{"compound": "amorphous Si78Y11Al11 oxide", "method": "ML-r2SCAN+rVV10", "remark": "a learned potential made the glass", "tensile modulus [GPa]": 72}
{"compound": "amorphous Fe54Co25Zr21", "method": "ML-DFT-r2SCAN", "remark": "a learned potential made the glass; the modulus is about 15% above a fully relaxed glass's", "tensile modulus [GPa]": 126}
{"compound": "amorphous (Al2O3)0.389(MgO)0.431(ZrO2)0.181", "method": "ML-r2SCAN+rVV10", "remark": "a learned potential made the glass", "tensile modulus [GPa]": 138}
{"compound": "amorphous (SiO2)0.742(P2O5)0.145(Al2O3)0.113", "method": "ML-r2SCAN+rVV10", "remark": "a learned potential made the glass", "tensile modulus [GPa]": 65}